| formula | space group | functional | m<sub>h</sub> [m₀] |
|---|---|---|---|
| Sr<sub>2</sub>Bi<sub>2</sub>Cu<sub>2</sub>O<sub>7</sub> | Ima2 | ML-r2SCAN | 0.82 |